Surrogate-model predictions:

| Compound | Symmetry | Case | Functional | Ionization potential [eV] |
|---|---|---|---|---|
| WYN3 | C2/c, No. 15 | (021)-oriented surface, from the bulk band edges | ML-HSE06 hybrid DFT | 5.83 |
| Al2PtSe4 | I-42m, No. 121 | (101)-oriented surface, from the bulk band edges | ML-HSE06 hybrid DFT | 6.17 |
| Ti3N4 | C2/m, No. 12 | (31-1)-oriented surface, from the bulk band edges | ML-HSE06 hybrid DFT | 5.46 |
| CaSO4 | I4_1/amd, No. 141 | (110)-oriented surface, from the bulk band edges | ML-r2SCAN meta-GGA | 8.13 |
| Na2S | Fm-3m | (331) surface, from the bulk band edges | ML-r2SCAN meta-GGA | 4.69 |
| LiGaS2O8 | C2/m, No. 12 | (101)-oriented surface, from the bulk band edges | ML-HSE06 hybrid DFT | 9.48 |
| NiBF5 | C2/c, No. 15 | (100)-oriented surface, from the bulk band edges | ML-r2SCAN+U | 8.63 |
| C14H30ZnF2O16 | P-1, No. 2 | (100)-oriented surface, from the bulk band edges | ML-r2SCAN+U+rVV10 | 6.45 |
| C19H16N2 | P-1, No. 2 | (013)-oriented surface, from the bulk band edges | ML-HSE06 hybrid DFT | 5.67 |
| ordered Mg0.5Zn1.5NbN3 | P2_1/c, No. 14 | (10-1)-oriented surface, from the bulk band edges | ML-HSE06 hybrid DFT | 5.39 |
| AgSrSbS3 | P2_1/m, No. 11 | (201)-oriented surface, from the bulk band edges | ML-HSE06 hybrid DFT | 4.85 |
| BaGe2S5 | Pccn, No. 56 | (011)-oriented surface, from the bulk band edges | ML-HSE06 hybrid DFT | 6.41 |